Task: estimate the ML-r2SCAN+rVV10 result for triclinic (NH4)2PO2NH2S in P-1.
Answer: distance to the next valence band 0.045 eV

Task: estimate the ML-r2SCAN+rVV10 result for rhombohedral BaCaPCl in R3m.
Answer: distance to the next valence band 0.002 eV

Task: estimate the ML-r2SCAN+rVV10 result for NaGeSi2BO8 in P-1.
Answer: distance to the next valence band 0.027 eV

Q: What does ML-r2SCAN+rVV10 give for triclinic Ga2P18H26C5Br3N in P-1?
A: The distance to the next valence band is 0.025 eV.

Q: What does ML-r2SCAN+rVV10 give for monoclinic cesium rubidium thallium bromide Cs2Rb3TlBr6 in Pm?
A: The distance to the next valence band is 0.550 eV.

Q: What does ML-r2SCAN+rVV10 give for C14H6CuP7 in C2221?
A: The distance to the next valence band is 0.000 eV.

Q: What does ML-r2SCAN+rVV10 give for orthorhombic Ba4AsPO in Cmcm?
A: The distance to the next valence band is 0.011 eV.

Task: estimate the ML-DFT (r2SCAN) result for triclinic terbium dysprosium sulfide TbDy3S6 in P-1.
Answer: distance to the next valence band 0.165 eV

Task: estimate the ML-DFT (r2SCAN) result for orthorhombic cesium thallium gallium antimonide Cs6TlGaSb4 in Cmc21.
Answer: distance to the next valence band 0.010 eV

Task: estimate the ML-r2SCAN+rVV10 result for hexagonal cesium holmium zinc telluride CsHoZnTe3 in P61.
Answer: distance to the next valence band 0.051 eV

Q: What does ML-r2SCAN+rVV10 give for triclinic Cs2Sb2RhI11 in P-1?
A: The distance to the next valence band is 0.062 eV.

Task: estimate the ML-r2SCAN+rVV10 result for monoclinic Ga2SnOCl6 in P21/c.
Answer: distance to the next valence band 0.000 eV

Task: estimate the ML-DFT (r2SCAN) result for Ca2Pd(SeO4)2 in C2/m.
Answer: distance to the next valence band 0.178 eV

Task: estimate the ML-DFT (r2SCAN) result for orthorhombic CaHf(VO4)2 in Pnma.
Answer: distance to the next valence band 0.001 eV

Task: estimate the ML-DFT (r2SCAN) result for orthorhombic Hg3OCl4 in Pbca.
Answer: distance to the next valence band 0.000 eV

Q: What does ML-DFT (r2SCAN) give for cubic calcium tin boride CaSnB12 in Fm-3m?
A: The distance to the next valence band is 1.105 eV.